Estimates for ideal, clean interfaces

- R-3m diyttrium carbide (10-14) on Pm-3m TiIr3 (110): ML-predicted r2SCAN+rVV10 work of separation 4.44 J/m2
- P2_1/c Co2Al9 (001) on Fdd2 Y3Ge5 (001): ML-predicted r2SCAN+rVV10 work of separation 2.27 J/m2
- P63/mmc C(0001) on Pm-3m TbZn(100): ML-predicted r2SCAN+rVV10 work of separation 1.49 J/m2
- zirconium (0001)/scheelite-structured calcium molybdate (112): ML-predicted r2SCAN+rVV10 (remark: this method failed a lab check: a work of adhesion's change between two substrates) work of separation 2.7 J/m2